Estimates from a network trained on simulations for possibly hypothetical materials (not simulated directly).

At the ML-r2SCAN level, a MgGa₂/6H-SiC(000-1) stack shows a γ_int of 1.40 J m-2.